Estimated by a model fitted to DFT

Task: estimate the surrogate HSE06 result for the Co interstitial and the Br-on-O substitution side by side in monoclinic HfO2 (remark: shallow levels aren't counted).
Answer: +6/+4 thermodynamic level (from VBM) 0.19 eV

Task: estimate the ML-predicted HSE06 result for Y on the C site beside Hf on the Si site in 4H-SiC (remark: shallow levels aren't counted).
Answer: +2/+1 thermodynamic level (from VBM) 0.75 eV